B-ended ScB2(0001)–Co(0001) interface; ML-r2SCAN+rVV10 (remark: this method failed a lab check); separation work: 5.3 J/m²
MoO2(−101)–Ni(111) interface; ML-r2SCAN+rVV10 (remark: this method failed a lab check); separation work: 1.8 J/m²
NbO(110)–Tl(0001) interface; ML-r2SCAN+rVV10 (remark: this method failed a lab check); separation work: 1.7 J/m²
TiB(210)–Rh(111) interface; ML-r2SCAN+rVV10 (remark: this method failed a lab check); separation work: 5.2 J/m²
Pd-ended PdCoO2(0001)–Sb(0001) interface; ML-r2SCAN+rVV10 (remark: this method failed a lab check); separation work: 2.7 J/m²
BaF2(110)–Cu(111) interface; ML-r2SCAN+rVV10 (remark: this method failed a lab check); separation work: 0.4 J/m²
PtSi(210)–Au(001) interface; ML-r2SCAN+rVV10 (remark: this method failed a lab check); separation work: 2.4 J/m²
RuO2(101)–Fe(110) interface; ML-r2SCAN+rVV10 (remark: this method failed a lab check); separation work: 3.6 J/m²
Pd2Si(11−21)–Pt(111) interface; ML-r2SCAN+rVV10 (remark: this method failed a lab check); separation work: 3.7 J/m²
Ti-ended Ti5Si3(0001)–CuPd(110) interface; ML-r2SCAN+rVV10 (remark: this method failed a lab check); separation work: 4.0 J/m²
K(110) on BaO-ended BaZrO3(001) (cubic perovskite structure); ML-r2SCAN+rVV10 (remark: this method failed a lab check); separation work: 0.3 J/m²
quartz-structured SiO2(0001)–TiAl(101) interface; ML-r2SCAN+rVV10 (remark: this method failed a lab check); separation work: 0.2 J/m²